Q: What does ML-r2SCAN give for Be2CrGaS5 (Cm)?
A: The electron polaron binding is 52 meV.

Q: What does ML-r2SCAN+rVV10 give for ordered Mg0.8Cd0.2Te (P3m1)?
A: The electron density of states mass is 0.207 m_e.

Q: What does ML-r2SCAN give for Ag2(NO3)Br (R32)?
A: The distance to the next valence band is 0.019 eV.

Q: What does ML-r2SCAN give for Zn3Rh2Ge4 (C2/m)?
A: The interband ε2 (0.5 eV) is 48.

Task: estimate the ML-r2SCAN+rVV10 shifted to the HSE06 gap result for Cs3Ti2P5S18 (Cc).
Answer: Abbe number 8.0

Q: What does ML-r2SCAN+rVV10 give for Cu16Cd8ZrSn7Te32 (I4mm)?
A: The electron mass (along c) is 0.42 m_e.

Task: estimate the ML-r2SCAN result for BrFe2Ni5 (I4/mmm).
Answer: universal anisotropy index 1.54

Task: estimate the ML-r2SCAN result for Ba16In16Si7Sn16Ge (Pmc21).
Answer: cohesive energy with spin-orbit coupling 3.26 eV/atom

Q: What does ML-r2SCAN give for GaNbO4 (Cmmm)?
A: The electron Frohlich coupling is 2.21.

Task: estimate the ML-r2SCAN+rVV10 result for Sr2InCl (Cmcm).
Answer: sunlight absorbed by an opaque piece 55.3 %

Q: What does ML-HSE06 give for BaMn2(P2O7)F2 (Pmmn)?
A: The birefringence is 0.021.

Task: estimate the ML-r2SCAN result for ordered FeMg0.5Zn0.5 (P4/mmm).
Answer: interband ε2 (0.5 eV) 49